crystal, theory, remark, V_t shift [V]
a-SiO2/a-HfO2 (oxide layer: 75% La + 25% Ra), ML-r²SCAN, a learned potential made the glass; this method failed a lab check; the HfO2 is largely crystalline, -0.81
amorphous SiO2/HfO2 with an oxide layer of 75% Lu and 25% Be, ML-r²SCAN, a learned potential made the glass; this method failed a lab check; the HfO2 is largely crystalline, -0.20
a-SiO2/a-HfO2 (oxide layer: 75% Yb + 25% Nd), ML-r²SCAN, a learned potential made the glass; this method failed a lab check; the HfO2 is largely crystalline, -0.35
a-SiO2/a-HfO2 (oxide layer: 50% Al + 50% P), ML-r²SCAN, a learned potential made the glass; this method failed a lab check; the HfO2 is largely crystalline, -0.10
a-SiO2/a-HfO2 interface with SrO_x interlayer (Sr dose 3.6×10¹⁴ cm⁻²), ML-r²SCAN, a learned potential made the glass; this method failed a lab check; the HfO2 is largely crystalline, -1.15
a-SiO2/a-HfO2 (oxide layer: 50% Lu + 50% Ti), ML-r²SCAN, a learned potential made the glass; this method failed a lab check; the HfO2 is largely crystalline, -0.09
"amorphous SiO2/HfO2 with an oxide layer of Pa, at 3.6×10¹⁴ cations/cm²", ML-r²SCAN, a learned potential made the glass; this method failed a lab check; the HfO2 is largely crystalline, -0.21
a-SiO2/a-HfO2 (oxide layer: 50% Al + 50% Ba), ML-r²SCAN, a learned potential made the glass; this method failed a lab check; the HfO2 is largely crystalline, -0.74
a-SiO2/a-HfO2 (oxide layer: 75% Nd + 25% Dy), ML-r²SCAN, a learned potential made the glass; this method failed a lab check; the HfO2 is largely crystalline, -0.54
a-SiO2/a-HfO2 (oxide layer: 75% Ge + 25% Ga), ML-r²SCAN, a learned potential made the glass; this method failed a lab check; the HfO2 is largely crystalline, -0.01
"amorphous SiO2/HfO2 with an oxide layer of Ac, at 3.6×10¹⁴ cations/cm²", ML-r²SCAN, a learned potential made the glass; this method failed a lab check; the HfO2 is largely crystalline, -0.60
a-SiO2/a-HfO2 (oxide layer: 50% Sr + 50% Lu), ML-r²SCAN, a learned potential made the glass; this method failed a lab check; the HfO2 is largely crystalline, -0.74